Machine-learning estimates, not calculations

The nearest-neighbour pair of a single Ga atom replacing In and one Zn atom in place of a host Ga atom in InGaZnO4 [P2/m] (an ordered alloy) was studied in ML-estimated HSE06, where its neutral binding energy equals 0.14 eV. Within ML-estimated HSE06, the 1NN complex of one Ti atom in place of a host Hf atom with an interstitial Fe atom in monoclinic HfO2 is found to have a complex binding energy, Ti_Hf(0) + Fe_i(+2) → Ti_Hf–Fe_i(+2) of 0.54 eV. A complex of a single Cu interstitial and substitutional Ga on the In site at nearest-neighbour separation in bixbyite In2O3 was studied in estimated HSE06 (remark: shallow levels aren't counted), where its energy of the +2/+1 transition above the valence band top equals 1.56 eV. Within ML-HSE06, the Bi_C-Cr_i pair in diamond is found to have a binding energy in the neutral charge state of 3.16 eV. Within ML-predicted HSE06, the Hf_In-Mn_i pair in ZB InP is found to have a binding energy when E_F lies at the conduction band's bottom of 0.16 eV. The nearest-neighbour configuration of Ca occupying one Ti site and a single H interstitial in rutile TiO2 [P42/mnm] was studied in ML-predicted HSE06, where its binding energy (positive if they attract) (between neutral defects) equals 2.71 eV. Within ML-predicted HSE06, Ni substituting for Ga paired with a V_Ga vacancy in β-Ga2O3 [C2/m] is found to have a binding energy (positive if they attract) (Ni_Ga(-1) + v_Ga(-3) → Ni_Ga–v_Ga(-4)) of -0.82 eV. The 1NN complex of an empty N lattice site with interstitial Cu in c-BN was studied in surrogate HSE06 (remark: shallow levels aren't counted), where its +2/+1 level, VBM-referenced equals 2.67 eV.